Formula, Symmetry, Theory, Remark, ω_max(Γ) [cm^-1]
monoclinic BeAl8Ge6CN18, P21/c, ML-DFT-r2SCAN, without LO-TO splitting, 1263